scandium(III) telluride (P2₁/m), neutral missing Sc atom, Sc-rich / ML-r2SCAN+rVV10 / E_f: 5.01 eV
intermetallic TiNb₅Mn₆ (Immm), neutral missing Nb atom, Nb-rich / ML-r2SCAN meta-GGA / E_f: 3.24 eV
lithium titanium sulfide (LiTi₂S₄) (Fd3̄m), neutral missing S atom, S-rich / ML-r2SCAN meta-GGA / E_f: 3.00 eV
radium zirconium oxide (RaZrO₃) (Pm3̄m), neutral missing O atom, O-rich / ML-r2SCAN meta-GGA / E_f: 6.92 eV
Bi3O4 (I4/mmm), neutral O vacancy, O-rich / ML-r2SCAN+rVV10 / E_f: 2.23 eV
intermetallic MnNiSn (P4), neutral missing Mn atom, Mn-rich / ML-DFT-LDA / E_f: 0.89 eV
strontium metaniobate (C2/c), neutral missing Sr atom, Sr-rich / ML-r2SCAN meta-GGA / E_f: 10.94 eV
TiSb (Pm-3m), neutral Sb vacancy, Sb-rich / ML-r2SCAN meta-GGA / E_f: 1.06 eV